Estimates for ideal, clean interfaces

According to ML-estimated r2SCAN+rVV10, antifluorite Rh2P(110) deposited on fluorite-type NiSi2(110) has a work per unit area to separate the interface into two free surfaces of 3.27 J/m2. At the ML-estimated r2SCAN+rVV10 level, Li(110) on MgTiO3(0001) (ilmenite structure) (remark: this method failed a lab check: a work of adhesion's change between two substrates) shows a reversible work per unit area to separate the interface into two free surfaces of 1.94 J/m2. At the ML-estimated r2SCAN+rVV10 level, MoSi2-type TaNi2(001) deposited on tetragonal AlGaAs2(112) [zincblende (110)] (remark: this method failed a lab check: work of separation) shows a work per unit area to separate the interface into two free surfaces of 2.89 J/m2. At the ML-estimated r2SCAN+rVV10 level, TiAl(101)/Sn-terminated 211 MAX-type Ti2SnC(0001) (remark: this method has passed no lab check, and failed one on pairs that react) shows a reversible work per unit area to separate the interface into two free surfaces of 2.8 J/m2. At the ML-estimated r2SCAN+rVV10 level, orthorhombic P2O5(100) deposited on cubic RuGe(100) shows a work per unit area to separate the interface into two free surfaces of 0.39 J/m2. At the ML-estimated r2SCAN+rVV10 level, hexagonal ScB2(11-20) deposited on orthorhombic LaAsTe(001) (remark: this method failed a lab check: work of separation) shows a work per unit area to separate the interface into two free surfaces of 1.51 J/m2. At the ML-estimated r2SCAN+rVV10 level, P63/mmc Ho(0001) on P42/nmc HfO2(101) (remark: this method failed a lab check: work of separation) shows a work per unit area to separate the interface into two free surfaces of 2.22 J/m2. According to ML-estimated r2SCAN+rVV10, hexagonal Tb(0001) deposited on trigonal SrMg2Sb2(0001) (remark: this method failed a lab check: work of separation) has a work per unit area to separate the interface into two free surfaces of 1.7 J/m2. According to ML-estimated r2SCAN+rVV10, orthorhombic Cr3C2(001) deposited on cubic FeNi3(110) has a work per unit area to separate the interface into two free surfaces of 5 J/m2. At the ML-estimated r2SCAN+rVV10 level, cubic ScAl3(100) deposited on tetragonal TiSb2(110) shows a work per unit area to separate the interface into two free surfaces of 1.89 J/m2. According to ML-estimated r2SCAN+rVV10, Au(111)/rock salt-type KBr(110) (remark: this method failed a lab check: a work of adhesion's change between two substrates) has a reversible work per unit area to separate the interface into two free surfaces of 0.48 J/m2. At the ML-estimated r2SCAN+rVV10 level, fcc Pd(111) deposited on hexagonal MoSe2(0001) (remark: this method failed a lab check: work of separation) shows a work per unit area to separate the interface into two free surfaces of 1.38 J/m2. According to ML-estimated r2SCAN+rVV10, C40 NbGe2(10-10) deposited on tetragonal Ca4Sb2O(001) (remark: this method failed a lab check: work of separation) has a work per unit area to separate the interface into two free surfaces of 1.15 J/m2. According to ML-estimated r2SCAN+rVV10, rhombohedral LiRhO2(0001) deposited on tetragonal HgI2(001) has a work per unit area to separate the interface into two free surfaces of 0.43 J/m2. According to ML-estimated r2SCAN+rVV10, orthorhombic TiGe2(111) deposited on fcc Pb(111) has a work per unit area to separate the interface into two free surfaces of 1.04 J/m2. At the ML-estimated r2SCAN+rVV10 level, tetragonal NbPd3(101) deposited on tetragonal CoPt(100) shows a work per unit area to separate the interface into two free surfaces of 5.31 J/m2. According to ML-estimated r2SCAN+rVV10, cubic ZrB12(111) deposited on hexagonal HfB2(0001) has a work per unit area to separate the interface into two free surfaces of 8.43 J/m2. According to ML-estimated r2SCAN+rVV10, bcc K(110) deposited on orthorhombic ScGe2(021) has a work per unit area to separate the interface into two free surfaces of 1.13 J/m2. According to ML-estimated r2SCAN+rVV10, R-3 ZnSnF6(01-12) on P-3m1 HfSe2(0001) has a work per unit area to separate the interface into two free surfaces of 0.15 J/m2. At the ML-estimated r2SCAN+rVV10 level, L12 ThRh3(100) deposited on hexagonal Mg(0001) shows a work per unit area to separate the interface into two free surfaces of 4.02 J/m2. According to ML-estimated r2SCAN+rVV10, α-Pa(101) deposited on HfO2(010) (Pbca) (remark: this method failed a lab check: work of separation) has a work per unit area to separate the interface into two free surfaces of 2.84 J/m2. According to ML-estimated r2SCAN+rVV10, ε-GaSe(0001) deposited on orthorhombic Ag3AsS4(010) has a work per unit area to separate the interface into two free surfaces of 0.27 J/m2. At the ML-estimated r2SCAN+rVV10 level, CsCl-type YbIn(110) deposited on orthorhombic Au2O3(010) (remark: this method failed a lab check: work of separation) shows a work per unit area to separate the interface into two free surfaces of 4.46 J/m2. At the ML-estimated r2SCAN+rVV10 level, C49 ZrSi2(010) deposited on monoclinic Al2O3(100) (remark: this method failed a lab check: work of separation) shows a work per unit area to separate the interface into two free surfaces of 0.95 J/m2. According to ML-estimated r2SCAN+rVV10, P2/c InTaO4(110) on Pbcn Rh2O3(001) has a work per unit area to separate the interface into two free surfaces of 1.57 J/m2. According to ML-estimated r2SCAN+rVV10, NiAs-type RhTe(10-10) deposited on β-Mn-type Mo3Al2C(110) has a work per unit area to separate the interface into two free surfaces of 2.52 J/m2. At the ML-estimated r2SCAN+rVV10 level, Sb(0001) on CaTiO3(001) (orthorhombic perovskite structure) (remark: this method failed a lab check: a work of adhesion's change between two substrates) shows a reversible work per unit area to separate the interface into two free surfaces of 0.34 J/m2. According to ML-estimated r2SCAN+rVV10, Fm-3m NdS(100) on Fm-3m Au(111) has a work per unit area to separate the interface into two free surfaces of 1.75 J/m2. According to ML-estimated r2SCAN+rVV10, P43212 ZnP2(001) on R-3m BaGeF6(10-10) has a work per unit area to separate the interface into two free surfaces of 0.4 J/m2. At the ML-estimated r2SCAN+rVV10 level, B2 ErMg(100) deposited on cubic TmMg(100) shows a work per unit area to separate the interface into two free surfaces of 2.71 J/m2. At the ML-estimated r2SCAN+rVV10 level, rhombohedral CuGaO2(01-12) deposited on scheelite CaWO4(001) shows a work per unit area to separate the interface into two free surfaces of 0.65 J/m2. According to ML-estimated r2SCAN+rVV10, TiSi2(010) (Cmcm) deposited on L12 NbRh3(100) has a work per unit area to separate the interface into two free surfaces of 4.88 J/m2.